a-Si₇₃C₁₄H₁₃ (2.099 g/cc) by ML-r²SCAN+rVV10 (remark: a learned potential made the glass) → formation energy 0.27 eV atom⁻¹